# Properties predicted by machine learning for known or invented materials

| Compound | Space group | Functional | Result |
|---|---|---|---|
| K2La2Hf2ThReO13 | P-1 | ML-DD-r2SCANH with spin-orbit coupling | DD-r2SCANH minimum direct gap minus fundamental gap 0.032 eV |
| Cu3Fe3N | Fd-3m | ML-r2SCAN+rVV10 | min(E_non-FM) − E_FM 22 meV per magnetic atom |